ML estimates for real and hypothetical materials (not first-principles results)

When Sc4MoAs5O20 (space group P1) is calculated with ML-DFT-r2SCAN, the isotopically pure average lattice thermal conductivity at 300 K (r2SCAN, BTE) is 4.0 W m⁻¹ K⁻¹.

We ran an ML model of a dielectric-dependent hybrid+SOC on the interface of La<sub>0.5</sub>Y<sub>0.5</sub>Al<sub>0.5</sub>Sc<sub>0.5</sub>O<sub>3</sub> with Na<sub>0.5</sub>K<sub>0.5</sub>NbO<sub>3</sub>, (001) orientation, at the in-plane lattice constant of NdGaO<sub>3</sub> (remark: this method failed a lab check) and found that its hole barrier from La<sub>0.5</sub>Y<sub>0.5</sub>Al<sub>0.5</sub>Sc<sub>0.5</sub>O<sub>3</sub> into K<sub>0.5</sub>Na<sub>0.5</sub>NbO<sub>3</sub> is -0.09 eV.

When melt-quenched amorphous (Al<sub>2</sub>O<sub>3</sub>)<sub>0.336</sub>(SiO<sub>2</sub>)<sub>0.4</sub>(In<sub>2</sub>O<sub>3</sub>)<sub>0.184</sub>(Ga<sub>2</sub>O<sub>3</sub>)<sub>0.08</sub> is calculated with ML-r2SCAN+rVV10 (remark: a learned potential made the glass), the volumetric mass density is 4.02 g/cm3.

We ran ML-r2SCAN+rVV10 on a neutral B-site vacancy in BaIrB (space group P4/nmm) (B-rich) and found that its ΔE<sub>f</sub> is 2.76 eV.

We ran ML-r2SCAN+rVV10 on 1L-Bi<sub>2</sub>Se<sub>3</sub>/Ag(111) and found that its W<sub>ad</sub> (unrelaxed) is 0.78 J/m^2.

When InSb covered by Al<sub>2</sub>Ba<sub>2</sub>O<sub>5</sub> is calculated with ML-r2SCAN with hybrid band edges (remark: a learned potential made the glass; this method failed a lab check), the electron tunneling barrier is 3.11 eV.

We ran ML-DFT-r2SCAN on melt-quenched amorphous (SnO<sub>2</sub>)<sub>0.765</sub>(Al<sub>2</sub>O<sub>3</sub>)<sub>0.167</sub>(In<sub>2</sub>O<sub>3</sub>)<sub>0.068</sub> (remark: a learned potential made the glass) and found that its static relative permittivity is 13.4.

When Np<sub>2</sub>GaSe<sub>4</sub> (space group Fd-3m) is calculated with ML-DFT-HSE06, the predicted electronic band gap is 0.00 eV.

When Br incorporated on the S sublattice in Zn<sub>2</sub>P<sub>2</sub>S<sub>6</sub> (space group C2/m) (in the growth that favours it most) is calculated with ML-r2SCAN+rVV10 with HSE06 band edges (remark: further charges may be stable), the formation energy with the Fermi level at midgap is 1.59 eV.

When melt-quenched amorphous (Nb<sub>2</sub>O<sub>5</sub>)<sub>0.188</sub>(ZrO<sub>2</sub>)<sub>0.377</sub>(HfO<sub>2</sub>)<sub>0.325</sub>(Al<sub>2</sub>O<sub>3</sub>)<sub>0.11</sub> is calculated with ML-r2SCAN with HSE06's shift (remark: a learned potential made the glass; this method failed a lab check), the predicted Tauc gap is 4.41 eV.

We ran ML-r2SCAN+rVV10 on Fm-3m Pt(110) on R-3c FeBO3(0001) (remark: this method failed a lab check) and found that its work of separation is 1.20 J/m^2.

When Y<sub>7</sub>H<sub>6</sub>AgF<sub>3</sub>N<sub>4</sub>O<sub>3</sub>S (space group P2<sub>1</sub>) is calculated with ML-DFT-HSE06, the predicted electronic band gap is 2.17 eV.

We ran ML-DFT-HSE06 on Li3Y4ZnSbO4Te3 (space group Cm) and found that its predicted electronic band gap is 1.76 eV.

When the (001) surface of ZrIrHg (space group Pmm2) is calculated with ML-DFT-r2SCAN, the energy of hydrogen adsorption with the regularized-restored SCAN (r²SCAN) functional is -0.08 eV.

We ran ML-DFT-r2SCAN on a film of Hf<sub>3</sub>Ir on ZrO<sub>2</sub>, with 4.5 O/nm² at the interface (remark: a learned potential made the glass; this method failed a lab check) and found that its effective gate work function φ<sub>m</sub>,eff is 3.57 eV.

We ran ML-r2SCAN+rVV10 on a (1 1 0)-oriented MnInSn<sub>4</sub>Bi<sub>2</sub>Te<sub>5</sub>Se<sub>5</sub> surface (space group Pna2<sub>1</sub>) and found that its specific surface energy is 0.35 J/m^2.